ZrNi on Si (110); ML-r²SCAN with HSE06 band edges (remark: this method failed a lab check); hole barrier height: 0.73 eV
Ni3Si on BP (001); ML-r²SCAN with HSE06 band edges (remark: this method failed a lab check); hole barrier height: 0.69 eV